Surrogate-model predictions for known or invented materials (not simulated directly).

Within ML-r²SCAN+rVV10, Li2CaTiNi2SnBi (P-4m2) is found to have a ρ of 6.57 g/cm3.